{"compound": "GaScI4", "space_group": "C2/m", "method": "ML-r2SCAN+SOC", "valence-band spin-splitting energy [meV]": 0.00}
{"compound": "RbYTeO3Cl2", "space_group": "P-1", "method": "ML-r2SCAN+SOC", "valence-band spin-splitting energy [meV]": 0.00}
{"compound": "Al3LaTe6", "space_group": "C2/c", "method": "ML-r2SCAN+SOC", "valence-band spin-splitting energy [meV]": 0.00}
{"compound": "Cu4Sc3YSe8", "space_group": "P-1", "method": "ML-r2SCAN+SOC", "valence-band spin-splitting energy [meV]": 0.00}